Neural-network predictions for materials that may not exist

We ran ML-r2SCAN on triclinic MnAl3Cu2Ag6Ge3Pd [P-1, triclinic] and found that its B0 is 102 GPa.

We ran ML-r²SCAN+rVV10 with HSE06 band edges on interstitial H in Bi2TeO2 [R3m] (in the growth that favours it most) (remark: further charges may be stable) and found that its defect formation energy at mid-gap is 0.65 eV.

We ran ML-HSE06 + spin-orbit coupling on an In0.5Ga0.5As/GaAs0.8125P0.1875 heterostructure, (001) orientation, at the in-plane lattice constant of GaAs (remark: this method failed a lab check) and found that its hole barrier from the first layer into the second layer is 0.24 eV.

When P21/c La2SiO5(010) with a Fd-3m CoAl2O4(110) overlayer is calculated with ML-r²SCAN+rVV10 with HSE06 band edges, the hole barrier from the film into the substrate is 1.08 eV.

We ran ML-r2SCAN on the (0001) surface of hexagonal Sr3RhZn2O9 [P63/mmc, hexagonal] and found that its surface energy is 0.91 J/m2.

We ran ML-r²SCAN+U on tetragonal MnIn2TiO6 [P4bm, tetragonal] (remark: without LO-TO splitting) and found that its ω_max(Γ) is 710 cm^-1.

We ran ML-r2SCAN on the (20-21) surface of hexagonal AlRb [P63/mmc, hexagonal] and found that its work function is 2.06 eV.

We ran ML-r²SCAN with HSE06 band edges on La-site Zr in orthorhombic La3GaO6 [Cmc21, orthorhombic] (in the growth that favours it most) (remark: further charges may be stable) and found that its defect formation energy at mid-gap is 0.50 eV.

When triclinic Sc2O2Te [P1, triclinic] is calculated with ML-r²SCAN and HSE06, the static k value is 20.9.

We ran ML-r2SCAN on rhombohedral Ra3V2O8 [R-3m, rhombohedral] and found that its orientation-averaged linear expansion coefficient α(300 K) is 14.8 ppm/K.

When Si-site vanadium in monoclinic Al2SiO5 [C2/c, monoclinic] is calculated with ML-r²SCAN+rVV10 with HSE06 band edges (remark: further charges may be stable), the (-/0) thermodynamic transition level above the valence band edge is 4.40 eV.

When tetragonal Sm8Mg4B3Rh4O21 [P-42m, tetragonal] is calculated with ML-r2SCAN (remark: 4f levels left out), the predicted band gap is 0.00 eV.

When In23O7 [C2/m] is calculated with ML-r²SCAN+rVV10, the heat of formation is -0.69 eV/atom.

When trigonal Ca3Al3NbGe2O14 [P321, trigonal] is calculated with ML-r2SCAN, the B0 is 111 GPa.

When FeB2 [P213] is calculated with ML-r²SCAN+rVV10 (remark: without LO-TO splitting), the ω_max(Γ) is 913 cm^-1.

When Cd on Ag's site in AgMg2InSe4 [Cm] (in the growth that favours it most) is calculated with ML-r²SCAN+rVV10 with HSE06 band edges (remark: further charges may be stable), the defect formation energy at mid-gap is -0.03 eV.

When the (321) surface of tetragonal TlInTe2 [I4/mcm, tetragonal] is calculated with ML-r²SCAN+rVV10, the ionization energy is 4.96 eV.

When Y2CrAsO7 [C2/m] is calculated with ML-r²SCAN+U and HSE06, the static k value is 14.2.

We ran ML-r²SCAN+rVV10 with HSE06 band edges on Cmcm DyCl3(021) on F-43m CdSe(110), fit 2 (remark: 4f levels left out) and found that its hole barrier from the film into the substrate is -2.13 eV.

We ran ML-r²SCAN+rVV10 on P4/mmm TiAl(101) on top of P-3m1 Li2CeP2(0001) (remark: this method failed a lab check) and found that its work of interfacial separation is 1.46 J/m2.

We ran ML-r²SCAN+rVV10 on amorphous Ge5In11Se84 (remark: a learned potential made the glass) and found that its ΔEf is -0.12 eV/atom.

When the TaN(110)/monolayer PdS2 contact is calculated with ML-r²SCAN+rVV10, the unrelaxed work of separation W_sep is 4.81 J/m2.

When a missing F atom in monoclinic ErMoO4F [P21/c, monoclinic] is calculated with ML-r²SCAN with HSE06 band edges (remark: further charges may be stable; 4f levels left out), the (0/+) thermodynamic transition level above the valence band edge is 4.19 eV.

We ran ML-r²SCAN+rVV10 on Fm-3m CaF2(111) on I-42d CuGaSe2(101), fit 2 (remark: this method failed a lab check) and found that its work of interfacial separation is 0.30 J/m2.